These calculated values have been blurred a little, so none is exact

monoclinic hafnium oxide, substitutional scandium impurity at the hafnium site complexed with an oxygen vacancy by approximate DFT-HSE06 → transition level above valence band (0/-1) 4.45 eV